Estimated by a model fitted to DFT

When a CuTe(001)/hexagonal GaN(101̄0) stack is calculated with ML-estimated r2SCAN+rVV10 (remark: this method failed a lab check: work of separation), the work of separation is 0.39 J/m².
When a Pb(110)/Ga(100) stack is calculated with ML-estimated r2SCAN+rVV10, the work of separation is 1.04 J/m².
When a CrB(111)/GaAs(111)A stack is calculated with ML-estimated r2SCAN+rVV10 (remark: this method failed a lab check: work of separation), the work of separation is 1.48 J/m².
We ran ML-estimated r2SCAN+rVV10 on I4/mcm V5Si3(101) on P4/mmm TaRu(110) and found that its work of separation is 4.61 J/m².
We ran ML-estimated r2SCAN+rVV10 on a MoP(101̄1)/Cu(110) stack and found that its work of separation is 3.14 J/m².
When an YGa₂(0001)/TaMoN(001) stack is calculated with ML-estimated r2SCAN+rVV10, the work of separation is 1.96 J/m².
When a HfC(100)/ZrSi(010) stack is calculated with ML-estimated r2SCAN+rVV10, the work of separation is 2.02 J/m².
We ran ML-estimated r2SCAN+rVV10 on a VTc(100)/CuAu₃(111) stack and found that its work of separation is 3.63 J/m².